orthorhombic BiScTe4 [No. 58] / ML-r2SCAN meta-GGA (remark: without LO-TO splitting) / highest zone-center phonon 222 cm-1
orthorhombic As2AuIn3Te2 [No. 43] / ML-r2SCAN meta-GGA (remark: without LO-TO splitting) / highest zone-center phonon 206 cm-1
triclinic Ba2LaO6Ru [No. 2] / ML-r2SCAN meta-GGA (remark: without LO-TO splitting) / highest zone-center phonon 741 cm-1
Sb3AsS6 [P21/m] / ML-r2SCAN+rVV10 (remark: without LO-TO splitting) / highest zone-center phonon 361 cm-1
tetragonal AlMn8 [No. 139] / ML-r2SCAN meta-GGA (remark: without LO-TO splitting) / highest zone-center phonon 296 cm-1
triclinic C15H8Br2N2 [No. 2] / ML-r2SCAN+rVV10 (remark: without LO-TO splitting) / highest zone-center phonon 3116 cm-1
monoclinic Ge2Mn3Zn [No. 12] / ML-r2SCAN meta-GGA (remark: without LO-TO splitting) / highest zone-center phonon 259 cm-1
triclinic CuHf2K2O9Y2 [No. 1] / ML-r2SCAN0 (remark: without LO-TO splitting) / highest zone-center phonon 739 cm-1
triclinic In3Pt2Sc2Y [No. 2] / ML-r2SCAN meta-GGA (remark: without LO-TO splitting) / highest zone-center phonon 226 cm-1
trigonal Ba6O11Ta2 [No. 157] / ML-r2SCAN meta-GGA (remark: without LO-TO splitting) / highest zone-center phonon 763 cm-1
Cs4BeBi2 [Cmmm] / ML-r2SCAN+rVV10 (remark: without LO-TO splitting) / highest zone-center phonon 613 cm-1
triclinic AcBaO6ScSn [No. 1] / ML-r2SCAN meta-GGA (remark: without LO-TO splitting) / highest zone-center phonon 714 cm-1
trigonal Cd2MgN2 [No. 164] / ML-r2SCAN meta-GGA (remark: without LO-TO splitting) / highest zone-center phonon 484 cm-1
MgBeGa4Se8 [P-4] / ML-r2SCANh (remark: without LO-TO splitting) / highest zone-center phonon 443 cm-1
SrMnPoO6 [P312] / ML-r2SCAN meta-GGA (remark: without LO-TO splitting) / highest zone-center phonon 654 cm-1
monoclinic Lu6NaO13SiY [No. 5] / ML-r2SCANh (remark: without LO-TO splitting) / highest zone-center phonon 820 cm-1
monoclinic Ag2Ge4O9 [No. 12] / ML-r2SCAN meta-GGA (remark: without LO-TO splitting) / highest zone-center phonon 877 cm-1
monoclinic Lu2S7Zr2 [No. 12] / ML-PBE0 (remark: without LO-TO splitting) / highest zone-center phonon 391 cm-1
tetragonal F4NaY [No. 123] / ML-r2SCAN meta-GGA (remark: without LO-TO splitting) / highest zone-center phonon 432 cm-1
monoclinic Cu2HfK2Se5 [No. 12] / ML-r2SCAN+rVV10 (remark: without LO-TO splitting) / highest zone-center phonon 242 cm-1
orthorhombic Cu2SSe2Zn [No. 36] / ML-r2SCAN meta-GGA (remark: without LO-TO splitting) / highest zone-center phonon 307 cm-1
monoclinic GeO5SV2 [No. 9] / ML-r2SCANh (remark: without LO-TO splitting) / highest zone-center phonon 864 cm-1
triclinic MoNb2O8 [No. 1] / ML-r2SCAN meta-GGA (remark: without LO-TO splitting) / highest zone-center phonon 989 cm-1
TlAg(SO4)2 [C2/m] / ML-HSE06 hybrid DFT (remark: without LO-TO splitting) / highest zone-center phonon 1280 cm-1
monoclinic Ca3ClCu2F15 [No. 15] / ML-r2SCAN meta-GGA (remark: without LO-TO splitting) / highest zone-center phonon 643 cm-1
trigonal As2BaO8Sn [No. 147] / ML-r2SCAN+U (remark: without LO-TO splitting) / highest zone-center phonon 950 cm-1
Ca7MgZn8O16 [P1] / ML-r2SCAN meta-GGA (remark: without LO-TO splitting) / highest zone-center phonon 625 cm-1
Sr7Ta2O12 [P2/c] / ML-r2SCAN meta-GGA (remark: without LO-TO splitting) / highest zone-center phonon 771 cm-1
monoclinic Ca4MgS5 [No. 12] / ML-r2SCAN meta-GGA (remark: without LO-TO splitting) / highest zone-center phonon 312 cm-1
triclinic Ca3PdS6Zn [No. 2] / ML-r2SCAN meta-GGA (remark: without LO-TO splitting) / highest zone-center phonon 362 cm-1
monoclinic BrF4O2Y [No. 9] / ML-r2SCAN+rVV10 (remark: without LO-TO splitting) / highest zone-center phonon 1015 cm-1
tetragonal F10HK5Sb2 [No. 121] / ML-r2SCAN meta-GGA (remark: without LO-TO splitting) / highest zone-center phonon 1226 cm-1